Q: What does ML-r²SCAN+U give for NaNi2(PO4)2(OH)·H2O (space group Cm)?
A: The E_form is -1.90 eV per atom.

Task: estimate the ML-r²SCAN with hybrid band edges result for a-SrO on top of Ge (remark: a learned potential made the glass; this method failed a lab check).
Answer: conduction band step from Ge to SrO 1.66 eV

Q: What does ML-r²SCAN+U give for TiSnNbO6 (space group P-31c)?
A: The Drude plasma frequency is 2.28 eV.

Q: What does ML-HSE06 give for the (101) surface of Hg2CdBaS4 (space group I-42m) (from the bulk band edges)?
A: The ionization energy is 5.64 eV.

Q: What does ML-r2SCAN give for Sr3AuGa (space group C2/m)?
A: The K0 is 24.4 GPa.

Task: estimate the ML-r²SCAN+rVV10 with HSE06 band edges result for monolayer PtS2 on AuIn2(111) (remark: this method failed a lab check).
Answer: Schottky barrier height for electrons 0.81 eV

Task: estimate the ML-r2SCAN result for amorphous SiO2/HfO2 with an oxide layer of 75% Na and 25% Ga (remark: a learned potential made the glass; this method failed a lab check; the HfO2 is largely crystalline).
Answer: ΔVt -1.212 V

Q: What does ML-HSE06 give for sulfur on the hafnium site (S_Hf) in hafnium disulfide (space group P6_3/mmc) (remark: further charges may be stable)?
A: The E(0/-) - E_VBM is 1.37 eV.

Q: What does ML-HSE06 give for amorphous germanium-arsenic-sulfur (17 at.% Ge, 33 at.% As and 50 at.% S) (remark: a learned potential made the glass)?
A: The estimated band gap excluding tail states is 2.47 eV.

Task: estimate the ML-r²SCAN+U and HSE06 result for copper(II) nitrate (space group I4_1/a).
Answer: electronic dielectric constant 2.65

Q: What does ML-r2SCAN give for the TiTaN3(101) surface (space group C2/c) (from the bulk band edges)?
A: The ionization energy is 6.15 eV.

Task: estimate the ML-r2SCAN result for Li2PtSr (space group P6_3/mmc).
Answer: elastic shear modulus 16.5 GPa

Q: What does ML-r2SCAN give for amorphous silicon-selenium-sulfur (26 at.% Si, 63 at.% Se and 11 at.% S) (remark: a learned potential made the glass)?
A: The static k value is 5.68.

Q: What does ML-r2SCAN give for Y2Sb4SiS5 (space group C2/m)?
A: The K0 is 27.6 GPa.

Q: What does ML-r²SCAN+U give for Bi2CuCoO6 (space group I4/m)?
A: The K0 is 150 GPa.

Task: estimate the ML-HSE06 result for the (01-12) surface of Cs2B6IrRhCl5O13 (space group R3) (from the bulk band edges).
Answer: ionization energy 7.49 eV

Q: What does ML-r²SCAN with HSE06 band edges give for chlorine on the oxygen site (Cl_O) in lanthanum selenite (space group Pnma) (remark: further charges may be stable)?
A: The E(+/0) - E_VBM is 2.06 eV.

Q: What does ML-r2SCAN give for LaAu5Ga2 (space group R-3c)?
A: The Drude plasma frequency is 4.50 eV.

Task: estimate the ML-r²SCAN+rVV10 with HSE06 band edges result for a CaZrO3(010)/Cs2SnCl6(110) heterostructure, fit 2.
Answer: valence band step from Cs2SnCl6 to CaZrO3 1.70 eV

Task: estimate the ML-r2SCAN result for KCoNp2S4 (space group Cmcm).
Answer: estimated band gap Eg 0.00 eV

Q: What does ML-HSE06 with spin–orbit coupling give for the GaSb/In0.5Al0.4375Ga0.0625As interface on a (001) InP substrate (remark: this method failed a lab check)?
A: The conduction band step from GaSb to In0.5Al0.4375Ga0.0625As is -0.47 eV.

Q: What does ML-r2SCAN give for a neutral Eu vacancy in LiEuAsS3 (space group P21/c) (Eu-rich)?
A: The defect formation energy is 4.04 eV.

Task: estimate the ML-r²SCAN+rVV10 result for a Nb2GaC(0001)/Os(0001) stack (remark: this method failed a lab check).
Answer: ideal work of separation (W_sep) 6.22 J m-2

Task: estimate the ML-r²SCAN+rVV10 with HSE06 band edges result for a film of PtTe2(0001) on InSb(111)A (remark: this method failed a lab check).
Answer: Schottky barrier height for electrons 0.06 eV

Q: What does ML-r2SCAN give for Sb in Ni at 850 K?
A: The grain boundary segregation free energy is -0.72 eV.

Task: estimate the ML-r2SCAN result for EuWMg (space group Pnma).
Answer: Drude plasma frequency 2.39 eV

Q: What does ML-r2SCAN give for Si5As6O25 (space group P-1)?
A: The electronic dielectric permittivity εel (r2SCAN meta-GGA) is 2.82.

Q: What does ML-r²SCAN+rVV10 with HSE06 band edges give for a film of NdMg2(110) on MgAl2O4(110) (remark: this method failed a lab check; 4f levels left out)?
A: The Schottky barrier height for electrons is 2.54 eV.

Task: estimate the ML model of the study of adsorption in HSE06 (starting from r²SCAN+rVV10's structures) result for the lithium magnesium germanate(100) surface (space group I-4).
Answer: Ead of O using HSE06 2.37 eV

Q: What does ML-r2SCAN give for K12Rb8Co5Te15 (space group P-62m)?
A: The E_form is -0.97 eV per atom.

Task: estimate the ML-r2SCAN result for CaLaN (space group P4/nmm) (remark: without LO-TO splitting).
Answer: highest-frequency Γ mode without LO–TO splitting 382 cm-1

Task: estimate the ML-r²SCAN+rVV10 with HSE06 band edges result for Zn(0001)/Ga2O3(100) (β-gallia type).
Answer: Schottky barrier height for electrons 0.41 eV